Estimates, from a fitted model

Columns: ML-estimated electronic permittivity; ML-estimated melting point [kelvins]; ML-estimated atomic volume Ω [Å³ per atom]; ML-estimated shear modulus [gigapascals]; ML-estimated static dielectric constant
Zn0.98Cd0.02Se: 6.0, 1700, 22.8, 28.0, 8.9
KGeF3: 2.32, 550, 18.10, 9.9, 8.2
KMg2O2: 3.12, 1800, 13.45, 53, 9.6
K4TaF9: 1.91, 870, 16.62, 14.5, 6.4
CsOCl (space group R-3m, no. 166): 2.56, 540, 28.7, 5.7, 5.9
Al0.41In0.05Ga0.54N0.9O0.1: 4.54, 2000, 11.37, 102, 10.4
Li2VHO4: 2.99, 930, 10.93, 23.0, 6.4
In2SiAg2S6 (space group Cc, no. 9): 5.7, 1200, 22.5, 17.6, 10.1
CsLi2CoBrCl4: 2.75, 730, 25.4, 8.6, 5.7
Rb2Ho2HgPS7: 4.91, 1200, 25.7, 17.2, 11.6
Fe0.06Ga1.94O3: 3.61, 1900, 10.52, 80, 11.9
AlGa2N3: 4.73, 2300, 11.13, 120, 9.5
AlFe2Sn2F15: 2.09, 970, 13.40, 25.0, 5.5
Lu0.4Co0.6F3: 2.26, 990, 13.96, 22.2, 6.0
Bi0.42Y0.58VO4: 4.76, 1600, 13.51, 42.9, 22.6
NaGaS2: 4.25, 1200, 22.3, 14.7, 9.0
Zr3Ge2I8Br12: 4.54, 590, 36.7, 6.4, 6.7
Ba2HgSi2S7: 4.78, 1300, 25.7, 18.0, 10.6
Cs0.99Rb0.01Br: 2.76, 900, 39.9, 8.4, 6.6
MnAg2SnS4: 6.2, 1100, 23.4, 15.6, 9.1
K2W2SO10 (space group P21/c, no. 14): 3.23, 990, 15.01, 20.0, 11.6
Sn2Sb2Te5: 44.1, 810, 32.0, 17.3, 142
KV2O5: 4.07, 1200, 14.73, 22.8, 9.3
IN: 5.9, 350, 27.8, 6.3, 6.3
Cr1.4Sb0.6S3: 10.9, 1300, 18.74, 35.6, 26.5
TbAsO3.68I0.32: 3.45, 1700, 15.30, 42.9, 9.9
LiCaGa3P4 (space group I41/a, no. 88): 9.6, 1400, 19.82, 40.9, 16.1
Na0.1Li0.9Br: 3.04, 780, 21.7, 15.2, 12.2
ZnF: 3.52, 780, 13.76, 21.5, 10.6
Ba9Mg2Te2P6S24: 4.84, 1300, 26.3, 17.7, 10.2
CdCu3Hf4O12: 4.95, 2000, 11.25, 83, 43.7
Co3Pb5F19: 2.96, 910, 14.35, 24.1, 16.1